Estimates for ideal, clean interfaces

ML-estimated r²SCAN+rVV10 gives a tetragonal TiAlN2(001) [rock salt (100)]/cubic SnF3(100) junction (remark: this method failed a lab check: work of separation) an ideal work of separation (W_sep) of 1.87 J/m².
ML-estimated r²SCAN+rVV10 predicts that a cubic cadmium telluride (110)/cubic zinc sulfide (110) junction has an ideal work of separation (W_sep) of 0.26 J/m².
ML-estimated r²SCAN+rVV10 gives a cubic NbIr3(111)/trigonal magnesium bromide (0001) junction (remark: this method failed a lab check: work of separation) an ideal work of separation (W_sep) of 0.44 J/m².
ML-estimated r²SCAN+rVV10 predicts that a tetragonal Ti5Si4(101)/tetragonal Ta4N5(001) junction has an ideal work of separation (W_sep) of 2.69 J/m².
ML-estimated r²SCAN+rVV10 predicts that P63/mmc Zn(0001) on Pm-3m HfIr3(100) has an ideal work of separation (W_sep) of 4.14 J/m².
ML-estimated r²SCAN+rVV10 predicts that a tetragonal tantalum phosphide (103)/rhombohedral RbNdS2(10-11) junction (remark: this method failed a lab check: work of separation) has an ideal work of separation (W_sep) of 0.42 J/m².
ML-estimated r²SCAN+rVV10 gives corundum-structured indium oxide (0001) with an AgMg(110) overlayer (remark: this method failed a lab check: a work of adhesion's change between two substrates) a separation work of 2.42 J/m².
ML-estimated r²SCAN+rVV10 predicts that Pm-3m RuAl(100) on Pnma YCuS2(100) (remark: this method failed a lab check: work of separation) has an ideal work of separation (W_sep) of 2.59 J/m².
ML-estimated r²SCAN+rVV10 gives a cubic hafnium nitride (100)/monoclinic Ta2Se3(10-1) junction an ideal work of separation (W_sep) of 1.42 J/m².
ML-estimated r²SCAN+rVV10 predicts that a cubic yttrium hexaboride (111)/trigonal magnesium bromide (0001) junction (remark: this method failed a lab check: work of separation) has an ideal work of separation (W_sep) of 0.28 J/m².
ML-estimated r²SCAN+rVV10 gives a tetragonal germanium dioxide (100)/rhombohedral barium hexafluorotitanate (11-20) junction an ideal work of separation (W_sep) of 0.26 J/m².
ML-estimated r²SCAN+rVV10 predicts that a hexagonal YGa2(11-20)/cubic cesium hexachlorostannate (111) junction (remark: this method failed a lab check: work of separation) has an ideal work of separation (W_sep) of 1.12 J/m².
ML-estimated r²SCAN+rVV10 predicts that a cubic lithium(110)/cubic sodium selenide (110) junction (remark: this method failed a lab check: work of separation) has an ideal work of separation (W_sep) of 0.73 J/m².
ML-estimated r²SCAN+rVV10 gives I4/mcm CuAl2(110) on P6/mmm LaZn5(0001) an ideal work of separation (W_sep) of 2.46 J/m².
ML-estimated r²SCAN+rVV10 gives a trigonal titanium ditelluride (0001)/cubic molybdenum(111) junction an ideal work of separation (W_sep) of 1.86 J/m².
ML-estimated r²SCAN+rVV10 predicts that a cubic TmAu(110)/cubic lithium zinc nitride (110) junction (remark: this method failed a lab check: work of separation) has an ideal work of separation (W_sep) of 2.66 J/m².
ML-estimated r²SCAN+rVV10 gives a tetragonal NbIr(100)/monoclinic yttrium disilicate (110) junction (remark: this method failed a lab check: work of separation) an ideal work of separation (W_sep) of 1.76 J/m².
ML-estimated r²SCAN+rVV10 predicts that a hexagonal titanium aluminum carbide 312 (0001)/hexagonal ruthenium(10-10) junction has an ideal work of separation (W_sep) of 5.53 J/m².
ML-estimated r²SCAN+rVV10 predicts that a cubic barium oxide (100)/orthorhombic praseodymium scandate (101) junction has an ideal work of separation (W_sep) of 1.9 J/m².
ML-estimated r²SCAN+rVV10 gives a cubic YZn(100)/tetragonal PdHg(101) junction an ideal work of separation (W_sep) of 2.83 J/m².
ML-estimated r²SCAN+rVV10 predicts that La-terminated lanthanum oxyorthosilicate (010) with a tantalum(110) overlayer (remark: this method failed a lab check: a work of adhesion's change between two substrates) has a separation work of 1.75 J/m².
ML-estimated r²SCAN+rVV10 gives an orthorhombic dicobalt silicide (100)/cubic magnesium ditelluride (100) junction (remark: this method failed a lab check: work of separation) an ideal work of separation (W_sep) of 2.41 J/m².
ML-estimated r²SCAN+rVV10 predicts that a cubic NdPt2(100)/tetragonal AlInP2(001) [zincblende (100)] junction (remark: this method failed a lab check: work of separation) has an ideal work of separation (W_sep) of 2.58 J/m².
ML-estimated r²SCAN+rVV10 predicts that a cubic Nb3Te(100)/cubic rhodium silicide (100) junction has an ideal work of separation (W_sep) of 3.4 J/m².
ML-estimated r²SCAN+rVV10 predicts that a cubic NdZn(111)/tetragonal InGaSb2(001) [zincblende (100)] junction (remark: this method failed a lab check: work of separation) has an ideal work of separation (W_sep) of 2.13 J/m².
ML-estimated r²SCAN+rVV10 gives P-3m1 ZrS2(0001) on P-3m1 CaMg2As2(0001) an ideal work of separation (W_sep) of 0.52 J/m².
ML-estimated r²SCAN+rVV10 gives Fm-3m InTe(111) on Pm-3m MgPd(111) an ideal work of separation (W_sep) of 2.32 J/m².
ML-estimated r²SCAN+rVV10 predicts that a tetragonal iron palladium (001)/cubic Nb3Te(110) junction has an ideal work of separation (W_sep) of 5.07 J/m².
ML-estimated r²SCAN+rVV10 gives a cubic rhodium(111)/tetragonal indium(101) junction an ideal work of separation (W_sep) of 3.31 J/m².
ML-estimated r²SCAN+rVV10 gives a cubic gallium arsenide (110)/cubic magnesium germanide (110) junction an ideal work of separation (W_sep) of 1 J/m².
ML-estimated r²SCAN+rVV10 gives Pnma SrY2O4(101) on R-3m MgAl2Se4(0001) an ideal work of separation (W_sep) of 0.26 J/m².
ML-estimated r²SCAN+rVV10 gives a rhombohedral Ba2BiSbO6(01-12)/orthorhombic zinc chloride (010) junction an ideal work of separation (W_sep) of 1.37 J/m².